These calculated values have been blurred a little, so none is exact

Q: What does approximate HSE06 give for a complex of the Si-on-Hf substitution and the Si-on-Hf substitution at nearest-neighbour separation in HfO2 (space group Pca21) (remark: the host may rearrange around Si_Hf–Si_Hf(+2))?
A: The energy released by the reaction Si_Hf(+1) + Si_Hf(+1) → Si_Hf–Si_Hf(+2) is 0.51 eV.

Task: estimate the approximate r2SCAN result for the -2 state of Sn_B bound to a nearest-neighbour B vacancy in BN (space group F-43m) (zinc-blende).
Answer: energy barrier for diffusion (excluding formation) (in all three dimensions) 4.48 eV

Task: estimate the approximate HSE06 result for the Sn_Si-O_i pair in α-quartz SiO2.
Answer: reaction energy gain for Sn_Si(0) + O_i(-2) → Sn_Si–O_i(-2) 1.06 eV

Task: estimate the approximate HSE06 result for the Cl-on-C substitution and B substituting for C side by side in 4H-SiC.
Answer: complex binding energy for total charge +1 1.55 eV

Q: What does approximate HSE06 give for Cl replacing a Se atom paired with a Ta atom occupying a W site in 2H-WSe2 (space group P63/mmc)?
A: The binding energy (positive if they attract) (Cl_Se(+1) + Ta_W(-1) → Cl_Se–Ta_W(0)) is 0.47 eV.

Q: What does approximate HSE06 give for interstitial F in the first coordination shell of B at a site normally held by Ge in SiGe, ordered as zinc blende (the real alloy is random) (remark: B_Ge–F_i(0) can rearrange into a lower defect; B_Ge–F_i can rearrange into a lower defect)?
A: The transition level for 0/-2 relative to the VBM is 0.88 eV.

Task: estimate the approximate HSE06 result for an empty In lattice site next to the P vacancy in zinc-blende InP (remark: v_In(0) can rearrange into a lower defect; the host may rearrange around v_In(0); v_In can rearrange into a lower defect).
Answer: binding energy (positive if they attract) (between neutral defects) 3.28 eV

Q: What does approximate r2SCAN meta-GGA give for interstitial vanadium diffusion in α-quartz GeO2 (2+ charge state, unpaired electrons: 3)?
A: The migration energy (Em) parallel to [0 0 1] is 0.24 eV.